Machine-learning estimates, not calculations

- corundum aluminum(III) oxide, interstitial iron diffusion, q = 0: ML-predicted HSE migration barrier 2.15 eV
- zircon-type hafnium(IV) silicate, (Mn$_\text{Hf}$–B$_\text{Hf}$) defect complex: estimated HSE binding energy (positive if they attract) (B_Hf(-2) + Mn_Hf(-2) → B_Hf–Mn_Hf(-4)) -0.61 eV
- monoclinic hafnium(IV) oxide, (S$_\text{O}$–Mo$_\text{Hf}$) defect complex: estimated HSE (remark: shallow levels aren't counted) transition level above valence band (+6/+4) 1.09 eV
- wurtzite BeO (P63mc), K on Be's site next to Li on Be's site: ML-HSE binding energy (positive if they attract) (K_Be(0) + Li_Be(-1) → K_Be–Li_Be(-1)) 0.52 eV
- rutile tin(IV) oxide, (Y$_\text{Sn}$–Nb$_\text{Sn}$) defect complex: ML-estimated HSE binding energy (positive if they attract) (between neutral defects) 2.91 eV
- 4H-carborundum (P6$_{3}$mc), (S$_\text{C}$–Mg$_\text{C}$) defect complex: ML-HSE binding energy (positive if they attract) (Fermi level at mid-gap) 1.52 eV
- rhombohedral perovskite lanthanum aluminium oxide, (Re$_\text{La}$–Li$_\text{Al}$) defect complex: ML-predicted HSE binding energy (positive if they attract) (Li_Al(-2) + Re_La(+1) → Li_Al–Re_La(-1)) 0.68 eV
- baddeleyite (zirconium(IV) oxide), (Li$_\text{i}$–Sc$_\text{Zr}$) defect complex: surrogate HSE binding energy (positive if they attract) (Fermi level at mid-gap) 0.48 eV
- zinc-blende indium monophosphide (F-43m), (Ga$_\text{P}$–Ba$_\text{In}$) defect complex: ML-predicted HSE binding energy (positive if they attract) (Ba_In(-1) + Ga_P(+1) → Ba_In–Ga_P(0)) 0.75 eV
- Ge (Fd-3m), Pd migration by the interstitial mechanism, diamond-cubic, charge +1: ML-r²SCAN migration barrier 0.11 eV
- Si2N2O (Cmc21), I on O's site next to Ti on Si's site: ML-HSE binding energy (positive if they attract) (between neutral defects) 2.67 eV
- wurtzite gallium mononitride, (Cl$_\text{i}$–W$_\text{Ga}$) defect complex: estimated HSE binding energy (positive if they attract) (Fermi level at the valence band's top) -1.25 eV
- cubic Y2O3 (Ia-3), Hf on Y's site next to interstitial N: ML-HSE binding energy (positive if they attract) (Hf_Y(+1) + N_i(-2) → Hf_Y–N_i(-1)) 1 eV
- 2H-moly disulfide, (C$_\text{S}$–Ba$_\text{Mo}$) defect complex: ML-estimated HSE (remark: shallow levels aren't counted) transition level above valence band (-1/-2) 1.02 eV
- periclase (magnesium monoxide), (Ni$_\text{i}$–Zn$_\text{Mg}$) defect complex: ML-HSE binding energy (positive if they attract) (Zn_Mg(+1) + Ni_i(+2) → Zn_Mg–Ni_i(+3)) -0.16 eV
- zinc-blende cadmium(II) telluride, (Mn$_\text{i}$–As$_\text{Te}$) defect complex: surrogate HSE binding energy (positive if they attract) (As_Te(-1) + Mn_i(+2) → As_Te–Mn_i(+1)) 0.97 eV
- 2H-aluminium nitride, (Br$_\text{N}$–As$_\text{N}$) defect complex: ML-estimated HSE (remark: shallow levels aren't counted) transition level above valence band (+3/+2) 0.55 eV
- alpha-quartz SiO2 (P3221), Al on Si's site next to a vacancy of Si: ML-predicted HSE (remark: shallow levels aren't counted) transition level above valence band (0/-1) 2.16 eV
- CuAu-type In$_{0.5}$Ga$_{0.5}$As, (As$_\text{i}$–Ti$_\text{In}$) defect complex, ordered alloy: estimated HSE binding energy (positive if they attract) (Ti_In(+1) + As_i(+1) + e⁻ → Ti_In–As_i(+1)) 0.33 eV
- cubic Sc2O3 (Ia-3), Ge on Sc's site next to Zn on Sc's site: ML-estimated HSE binding energy (positive if they attract) (Ge_Sc(-3) + Zn_Sc(-1) → Ge_Sc–Zn_Sc(-4)) -0.31 eV
- zinc-blende SiGe (F-43m), B on Si's site next to N on Si's site, an ordered alloy: ML-predicted HSE binding energy (positive if they attract) (B_Si(-1) + N_Si(0) → B_Si–N_Si(-1)) 0.05 eV
- rhombohedral yttrium oxide fluoride, interstitial iron diffusion, q = +2: ML-HSE migration barrier 2.25 eV
- cubic diamond (carbon), (Cu$_\text{i}$–Cr$_\text{i}$) defect complex: ML-estimated HSE (remark: shallow levels aren't counted) transition level above valence band (0/-1) 4.83 eV
- bixbyite diindium trioxide, interstitial chromium diffusion, q = +4: ML-estimated HSE migration barrier 1.42 eV
- zinc-blende gallium monophosphide (F-43m), (Na$_\text{i}$–Se$_\text{P}$) defect complex: ML-estimated HSE binding energy (positive if they attract) (Se_P(+1) + Na_i(+1) → Se_P–Na_i(+2)) -0.42 eV
- hexagonal boron nitride, (Mg$_\text{B}$–As$_\text{N}$) defect complex: ML-estimated HSE binding energy (positive if they attract) (between neutral defects) 1.8 eV
- SnO (P4/nmm), Cu migration by the interstitial mechanism, tetragonal, charge +2: ML-r²SCAN migration barrier 0.62 eV
- alpha-quartz germanium(IV) oxide, (Co$_\text{i}$–Ti$_\text{Ge}$) defect complex: ML-HSE (remark: shallow levels aren't counted) transition level below conduction band (+1/-1) 0.52 eV
- rutile titanium(IV) oxide, (Ta$_\text{Ti}$–Se$_\text{O}$) defect complex: surrogate HSE (remark: shallow levels aren't counted) transition level above valence band (+5/+3) 0.78 eV
- hexagonal lanthanum sesquioxide, vacancy-assisted diffusion of substitutional selenium on oxygen sites, q = 0: estimated r²SCAN migration barrier 2.95 eV
- ordered Hf$_{0.5}$Zr$_{0.5}$O$_{2}$ (Pc), (V$_\text{Hf}$–Re$_\text{Hf}$) defect complex, ordered alloy: estimated HSE binding energy (positive if they attract) (Re_Hf(0) + v_Hf(-4) → Re_Hf–v_Hf(-4)) 0.22 eV
- garnet Y$_{3}$Al$_{5}$O$_{12}$, vacancy-assisted diffusion of substitutional carbon on oxygen sites, q = 0: ML-predicted r²SCAN migration barrier 1.84 eV